Estimates, from a fitted model

Columns: ML-estimated lattice constant c [nm]; ML-estimated volume per atom [Å³]; ML-estimated enthalpy of formation [eV/atom]; ML-estimated thermal conductivity λ [W/(m K)]; ML-estimated Young's modulus E [GPa]
P-3m1 Ba2SrPdNb2O9: 0.78 14.2 -2.89 1.7 160
Te$_{2}$Hg (No. 140): 0.70 31 -0.11 0.8 41
GdMn$_{2}$SnGe (No. 139): 1.08 19.3 -0.49 5.3 120
BaSnAlH (No. 156): 0.497 24 -0.56 3.9 71
R-3c Sr4MnN6: 1.02 17.1 -0.80 2.2 90
P4/nmm NdI0.92Cl0.08O: 1.00 25 -3.01 2.4 56
AgZn$_{4}$TaO$_{7}$ (No. 186): 1.05 12.2 -1.94 2.0 110
P63/mmc Hf2Al0.13Sn0.87C: 1.71 16.9 -0.84 26 220
NaSrSF (No. 129): 1.11 19.9 -2.71 2.9 72
CuAl$_{0.92}$Cr$_{0.08}$O$_{2}$ (No. 166): 1.80 10.2 -2.34 6.2 210
Rb$_{5}$AgGe$_{2}$ (No. 194): 1.65 39 -0.18 0.58 17
I4/mcm BaPr2PbS5: 1.72 26 -1.95 0.8 75
Bi$_{2}$VTe$_{4}$ (No. 140): 3.29 30 -0.27 0.9 48
Na$_{4}$MgC$_{6}$S$_{6}$N$_{5.82}$O$_{0.18}$ (No. 163): 1.25 19.5 -0.35 1.6 20
Sr$_{5}$Si$_{5}$In (No. 187): 0.81 28 -0.51 1.7 74
Hf$_{9}$Ni$_{11}$ (No. 87): 0.487 15.7 -0.47 10 130